Estimated by a model fitted to DFT

Compound & Functional & Interfacial work of separation [J/m^2] \\
\hline
P42/mbc PdSe(001) on P2/c GdTaO4(001) & ML-r2SCAN+rVV10 & 0.54 \\
Fddd TiGe₂ (001) with a P4/mbm Ta₃B₂ (110) overlayer & ML-r2SCAN+rVV10 & 4.29 \\
I4/mcm TiSb2(101) on Pm-3m TmTl(111) & ML-r2SCAN+rVV10 & 2 \\
R3̄c Ga₂O₃ (0001) with a Fm3̄m KCl (110) overlayer & ML-r2SCAN+rVV10 & 0.87 \\